Approximate values from a learned model for possibly hypothetical materials (not first-principles results):

When Zn₃PtSr₂As₄ in P4̄m2 is calculated with ML-r²SCAN, the R at λ = 650 nm is 37.8 %.

We ran ML-r²SCAN on AgMnZr₆ in I4/mmm and found that its R at λ = 650 nm is 63.2 %.

We ran ML-r²SCAN on LaTe₂Y in R3̄m and found that its R at λ = 650 nm is 36.5 %.

When Y3PdZn3Ge2 in P-62m is calculated with ML-r²SCAN, the R at λ = 650 nm is 48.0 %.

When Hf₃Gd₃B₂Te₆ in P2₁/m is calculated with ML-r²SCAN, the R at λ = 650 nm is 35.8 %.

We ran ML-r²SCAN on Al₄PdSr₂Si₃ in P4̄m2 and found that its R at λ = 650 nm is 53.1 %.

We ran ML-r²SCAN on Ag₁₆Mg₇Ba₁₂Ge₂₁ in P3̄m1 and found that its R at λ = 650 nm is 42.7 %.

We ran ML-r2SCAN+rVV10 on Y₂O₂TeS in P4/mmm and found that its R at λ = 650 nm is 54.6 %.

We ran ML-r²SCAN on Al₆ZnRh₁₂ in R3̄ and found that its R at λ = 650 nm is 63.1 %.

When Zr₄As₃Te in P6₃/mmc is calculated with ML-r²SCAN, the R at λ = 650 nm is 54.4 %.

When Ni₂Ac₂Ca in C2/m is calculated with ML-r²SCAN, the R at λ = 650 nm is 55.8 %.

We ran ML-r2SCAN+rVV10 on Ca3La3YS8 in R3m and found that its R at λ = 650 nm is 7.8 %.

When Am₄N₃ in P2₁/c is calculated with ML-r2SCAN+rVV10, the R at λ = 650 nm is 32.9 %.

When Sn₃TeS₂ in C2/c is calculated with ML-r2SCAN+rVV10, the R at λ = 650 nm is 58.9 %.

We ran ML-r²SCAN on Ag₂GaSc₄LaGe₂B in P3̄m1 and found that its R at λ = 650 nm is 47.8 %.

We ran ML-r2SCAN+rVV10 on BiSiTe₂ in Cmcm and found that its R at λ = 650 nm is 50.9 %.